Learned estimates of DFT results for known or invented materials:

Calculations on rhombohedral LaSc3Ge4O14 [R-3m, #166] with ML-r2SCAN yield a shear modulus of 120 GPa.